Predictions of a model fitted to DFT for possibly hypothetical materials (not simulated directly):

According to ML-r2SCAN, Be dissolved in Al at 550 K has a grain-boundary segregation free energy ΔG_seg of -0.4 eV.

At the ML-r2SCAN level, Si dissolved in Ni at 800 K shows a grain-boundary segregation free energy ΔG_seg of -0.4 eV.

At the ML-r2SCAN level, Ba dissolved in Cu at 850 K shows a grain-boundary segregation free energy ΔG_seg of -2.3 eV.

According to ML-r2SCAN, Bi in Ni at 850 K has a grain-boundary segregation free energy ΔG_seg of -1.1 eV.